Machine-learning estimates, not calculations

{"compound": "bcc W(110)/orthorhombic perovskite NaMgF₃(010)", "method": "estimated r²SCAN+rVV10", "remark": "this method failed a lab check: work of separation", "work of separation [J/m²]": 0.81}